Values estimated by a neural network (not calculations).

Task: estimate the ML-r²SCAN+rVV10 with HSE06 band edges result for ThNiSn (110) contacted by NbPd3 (001) (remark: this method failed a lab check).
Answer: Ec − EF at the interface 0.0 eV

Q: What does ML-r²SCAN+rVV10 give for the Re (0001)/YAlO3 (010) (orthorhombic perovskite structure) interface (remark: this method failed a lab check)?
A: The separation work is 2.2 J/m2.

Task: estimate the ML-r2SCAN meta-GGA result for tetragonal HfTiMoZn [#99].
Answer: estimated electronic band gap 0.0 eV

Q: What does ML-r²SCAN+rVV10 give for orthorhombic NaPbBr2Cl [#63]?
A: The electron band mass is 0.7 m₀.

Task: estimate the ML-r²SCAN+rVV10 result for rhombohedral HgGa2Se2 [#166].
Answer: isotopically pure average lattice thermal conductivity at 300 K (r2SCAN, BTE) 4 W/(m·K)

Q: What does ML-r²SCAN+rVV10 give for melt-quenched amorphous La28.9Si11.2O47.9N12 (remark: a learned potential made the glass)?
A: The ΔE_form is -3.1 eV/atom.

Task: estimate the ML-GGA-PBEsol result for tetragonal RhIrSc2 [#123].
Answer: ρ(300 K) 5 uOhm cm

Q: What does ML-r2SCAN meta-GGA give for ZrHfSi6 [P4/mmm]?
A: The compression modulus is 129 GPa.

Q: What does ML-r²SCAN and r²SCAN+rVV10 give for monoclinic Al2Te5 [#12]?
A: The clamped-ion dielectric permittivity ε(∞) is 10.

Task: estimate the ML-r²SCAN+rVV10 with HSE06 band edges result for SnSe monolayer on a Ti3C2Cl2 electrode (remark: this method failed a lab check).
Answer: Ec − EF at the interface 1.3 eV

Q: What does ML-r2SCAN meta-GGA give for a cubic PdSbS(1 1 0) slab [#198]?
A: The adsorption energy E_ads of S at the r2SCAN level is -0.2 eV.

Q: What does ML-r2SCAN meta-GGA give for tetragonal Hf6Al2O5F3 [#140] (remark: without LO-TO splitting)?
A: The maximum zone-center phonon frequency (no LO-TO splitting) is 629 cm-1.

Q: What does ML-r²SCAN+rVV10 give for amorphous La45Hf34Al17Zr4 oxynitride with 22% N (remark: a learned potential made the glass)?
A: The elastic modulus (E) is 104 GPa.

Task: estimate the ML-PBEsol + SOC result for tetragonal YMg8Ni4 [#139].
Answer: ρ(300 K) 20 uOhm cm

Task: estimate the ML-r2SCAN meta-GGA result for an orthorhombic Rh4SiB(1 0 0) slab [#62].
Answer: work function φ 4.5 eV

Task: estimate the ML model of a dielectric-dependent hybrid + SOC result for LaGaO3/Sr0.5Ca0.5SnO3 on a (001) SrTiO3 substrate (remark: this method failed a lab check).
Answer: conduction band offset ΔEc (positive if lower in LaGaO3) -1.5 eV

Q: What does ML-r2SCAN meta-GGA give for an isolated Fe solute atom in cubic Au [#225]?
A: The impurity solution energy relative to its pure element is 0.5 eV.

Q: What does ML-r2SCAN meta-GGA give for amorphous aluminum-cobalt-titanium (74 at.% Al, 16 at.% Co and 10 at.% Ti) (remark: a learned potential made the glass)?
A: The ΔE_form is -0.1 eV/atom.

Q: What does ML-r²SCAN with HSE06 band edges give for phosphorus on the tellurium site (P_Te) in monoclinic Cr2P3TeO12 [#9] (at the chemical potential limit most favorable to the defect) (remark: further charges may be stable)?
A: The formation energy ΔEf with the Fermi level at the center of the bandgap is 2.9 eV.

Q: What does ML-r²SCAN+rVV10 give for a PrH2 (111)/Cr3C (010) junction (remark: this method failed a lab check)?
A: The ideal work of separation (W_sep) is 2.9 J/m2.

Task: estimate the ML-r²SCAN+rVV10 result for melt-quenched amorphous In23.9Sn9Hf4.5O62.7 (remark: a learned potential made the glass).
Answer: mass density (ρ) 7.1 g/cm^3

Q: What does ML-HSE06 hybrid DFT give for the (01-1) surface of Ti15Sn4WO40 [P1] (from the bulk band edges)?
A: The valence band maximum below the vacuum level is 5.8 eV.

Task: estimate the ML-r²SCAN+rVV10 result for the (11-20) surface of ZnInSbTe [P3m1].
Answer: valence band maximum below the vacuum level 5.0 eV

Q: What does ML-r²SCAN+rVV10 give for orthorhombic MgZn2Se3 [#62]?
A: The estimated electronic band gap is 2.3 eV.

Task: estimate the ML-r2SCAN meta-GGA result for tetragonal Hf2NbPb [#139].
Answer: plasma frequency 3.9 eV

Task: estimate the ML-r2SCAN meta-GGA result for orthorhombic Hf5Pd7Pt15 [#19].
Answer: plasma frequency 2.6 eV

Q: What does ML-HSE06 hybrid DFT give for a hexagonal ScGaS3(10-10) slab [#169] (from the bulk band edges)?
A: The valence band maximum below the vacuum level is 6.7 eV.

Task: estimate the ML-r2SCAN meta-GGA result for tetragonal Re2Pt4N [#82].
Answer: ρ(300 K) 64 uOhm cm

Task: estimate the ML-r2SCAN meta-GGA result for a neutral N vacancy in Mo4YN5 [R-3m] (N-rich).
Answer: defect formation enthalpy ΔHf 1.1 eV

Task: estimate the ML-r²SCAN+rVV10 result for the Rh (001)/TiSi-ended Ti5Si3 (10−11) (Mn5Si3 structure) interface (remark: this method failed a lab check).
Answer: separation work 5.3 J/m2

Q: What does ML-r2SCAN meta-GGA give for orthorhombic Tl2XeF8 [#44]?
A: The electron band mass is 1.4 m₀.

Task: estimate the ML-r²SCAN+D3 result for melt-quenched amorphous silicon-arsenic-selenium (19 at.% Si, 28 at.% As and 53 at.% Se) (remark: a learned potential made the glass).
Answer: energy of formation per atom -0.2 eV/atom